1. MgAs (#61): ML-HSE06 with spin-orbit coupling where it matters, over all directions electron effective mass m* 0.32 mₑ
2. MnFe2Cl8 (#12): ML-r2SCAN+U+rVV10 electron effective mass m* 18.2 mₑ
3. Sr2Zn2As3 (#12): ML-DFT (r2SCAN) electron effective mass m* 0.30 mₑ
4. SrScAgS3 (P21/m): ML-r2SCAN+rVV10 electron effective mass m* 0.60 mₑ
5. MgGeSe2 (#164): ML-DFT (r2SCAN) electron effective mass m* 0.237 mₑ
6. K2Mn2(MoO4)3 (#198): ML-r2SCAN+U electron effective mass m* 22.3 mₑ
7. LaTbThBeN4 (#62): ML-DFT (r2SCAN) electron effective mass m* 0.55 mₑ
8. BaSn2S5 (#56): ML-r2SCAN+rVV10 electron effective mass m* 0.43 mₑ
9. K3IrF6 (Immm): ML-DFT (r2SCAN) electron effective mass m* 2.9 mₑ
10. GaTa3O9 (#26): ML-DFT (r2SCAN) electron effective mass m* 1.07 mₑ
11. Rb2S2 (#71): ML-r2SCAN+rVV10 electron effective mass m* 0.58 mₑ
12. C30H38N6O4 (#2): ML-r2SCAN+rVV10 electron effective mass m* 6.8 mₑ